Approximate values from a learned model for real and hypothetical materials (not simulated directly)

ML-r2SCAN+rVV10 with HSE06 band edges run on ZrTe5(010) [Cmcm] on top of MoTe2(0001) [P6_3/mmc] (remark: this method failed a lab check) finished: electron barrier = 0.58 eV
ML-HSE run on (100) orthorhombic La2MgCdS5 surface in Cmc2_1, from the bulk band edges finished: ionization potential = 5.61 eV
ML-r²SCAN run on monoclinic Sr6Mg4V5As5Se35 in Cm finished: hole mass = 3.6 m_e
ML-r2SCAN with HSE06 band edges run on BaCa3Mo4O16 in P43212, interstitial O, in the growth that favours it most (remark: further charges may be stable) finished: formation energy with Fermi level in mid gap = 2.36 eV
ML-r²SCAN run on (20-21) hexagonal V9MoN7 surface in P6_3/mmc finished: work function = 3.99 eV
ML-r2SCAN+rVV10 run on phosphorene monolayer in contact with NiTe2 finished: unrelaxed work of separation = 0.34 J/m²
ML-r2SCAN+U run on rhombohedral La3GaO6 in R-3 finished: energy of formation = -3.29 eV per atom
ML-r²SCAN run on cubic La4CuGa12 in Im-3m finished: predicted band gap = 0.00 eV
ML-HSE06 + spin-orbit coupling run on AlP0.4375As0.5625/Sc, (001) orientation, at the in-plane lattice constant of Si (remark: this method failed a lab check) finished: hole barrier from the first layer into the second = -0.11 eV
ML-r²SCAN run on (2-1-12) trigonal Mn3FeGe3 surface in P-31m finished: work function = 4.43 eV
ML-r2SCAN+rVV10 on a learned potential's paths run on tetragonal Nd2SbTe in P4/mmm, neodymium vacancy hopping, path: the easiest finished: migration barrier = 2.27 eV
ML-r2SCAN+rVV10 run on Pd3Te2(110) [Cmcm]/TiB2(10-11) [P6/mmm] stack (remark: this method failed a lab check) finished: work of separation = 2.58 J/m²